{"compound": "LaGa0.5Lu0.5O3/PbTiO3 heterojunction, (001) orientation, at the in-plane lattice constant of PbSnO3", "method": "an ML model of a dielectric-dependent hybrid + spin-orbit coupling", "remark": "this method failed a lab check", "valence-band offset (LaGa0.5Lu0.5O3 minus PbTiO3) [eV]": -0.9}
{"compound": "β-Al0.25Ga1.75O3/β-Al0.75In0.5Ga0.75O3 heterojunction, (−201) orientation, at the in-plane lattice constant of β-Al0.25Ga1.75O3", "method": "an ML model of a dielectric-dependent hybrid + spin-orbit coupling", "remark": "this method failed a lab check", "valence-band offset (β-Al0.25Ga1.75O3 minus β-Al0.75In0.5Ga0.75O3) [eV]": -0.3}
{"compound": "KNbO3/LaAl0.25Sc0.75O3 heterojunction, (001) orientation, at the in-plane lattice constant of SrZr0.5Hf0.5O3", "method": "an ML model of a dielectric-dependent hybrid + spin-orbit coupling", "remark": "this method failed a lab check", "valence-band offset (KNbO3 minus LaAl0.25Sc0.75O3) [eV]": 0.3}
{"compound": "β-Al0.25In0.5Ga1.25O3/β-Al1.25In0.25Ga0.5O3 on β-Al0.25Ga1.75O3(010)", "method": "an ML model of a dielectric-dependent hybrid + spin-orbit coupling", "remark": "this method failed a lab check", "valence-band offset (β-Al0.25In0.5Ga1.25O3 minus β-Al1.25In0.25Ga0.5O3) [eV]": 0.3}
{"compound": "β-Al1.25Ga0.75O3/β-Al0.75Ga1.25O3 heterojunction, (−201) orientation, at the in-plane lattice constant of β-Al1.25In0.5Ga0.25O3", "method": "an ML model of a dielectric-dependent hybrid + spin-orbit coupling", "remark": "this method failed a lab check", "valence-band offset (β-Al1.25Ga0.75O3 minus β-Al0.75Ga1.25O3) [eV]": -0.2}
{"compound": "β-Al0.75In0.5Ga0.75O3/β-Al1.5Ga0.5O3 heterojunction, (001) orientation, at the in-plane lattice constant of β-Al0.75In0.5Ga0.75O3", "method": "an ML model of a dielectric-dependent hybrid + spin-orbit coupling", "remark": "this method failed a lab check", "valence-band offset (β-Al0.75In0.5Ga0.75O3 minus β-Al1.5Ga0.5O3) [eV]": 0.3}
{"compound": "β-In0.5Ga1.5O3/β-Al0.5In0.25Ga1.25O3 heterojunction, (−201) orientation, at the in-plane lattice constant of β-Ga2O3", "method": "an ML model of a dielectric-dependent hybrid + spin-orbit coupling", "remark": "this method failed a lab check", "valence-band offset (β-In0.5Ga1.5O3 minus β-Al0.5In0.25Ga1.25O3) [eV]": 0.2}
{"compound": "β-Ga2O3/β-Al0.75In0.5Ga0.75O3 heterojunction, (001) orientation, at the in-plane lattice constant of β-In0.25Ga1.75O3", "method": "an ML model of a dielectric-dependent hybrid + spin-orbit coupling", "remark": "this method failed a lab check", "valence-band offset (β-Ga2O3 minus β-Al0.75In0.5Ga0.75O3) [eV]": 0.0}
{"compound": "β-Al0.75Ga1.25O3/β-Al0.25In0.5Ga1.25O3 heterojunction, (−201) orientation, at the in-plane lattice constant of β-Al0.25In0.25Ga1.5O3", "method": "an ML model of a dielectric-dependent hybrid + spin-orbit coupling", "remark": "this method failed a lab check", "valence-band offset (β-Al0.75Ga1.25O3 minus β-Al0.25In0.5Ga1.25O3) [eV]": -0.4}
{"compound": "Ba0.5Pb0.5Ti0.75Ge0.25O3/KTa0.75Nb0.25O3 heterojunction, (001) orientation, at the in-plane lattice constant of AgSbO3", "method": "an ML model of a dielectric-dependent hybrid + spin-orbit coupling", "remark": "this method failed a lab check", "valence-band offset (Ba0.5Pb0.5Ti0.75Ge0.25O3 minus KTa0.75Nb0.25O3) [eV]": 1.1}
{"compound": "SrTiO3/KTa0.25Sb0.75O3 on BaTiO3(001)", "method": "an ML model of a dielectric-dependent hybrid + spin-orbit coupling", "remark": "this method failed a lab check", "valence-band offset (SrTiO3 minus KTa0.25Sb0.75O3) [eV]": 0.8}
{"compound": "β-Al1.5In0.25Ga0.25O3/β-Al1.25In0.25Ga0.5O3 heterojunction, (001) orientation, at the in-plane lattice constant of β-Al0.75Ga1.25O3", "method": "an ML model of a dielectric-dependent hybrid + spin-orbit coupling", "remark": "this method failed a lab check", "valence-band offset (β-Al1.5In0.25Ga0.25O3 minus β-Al1.25In0.25Ga0.5O3) [eV]": -0.1}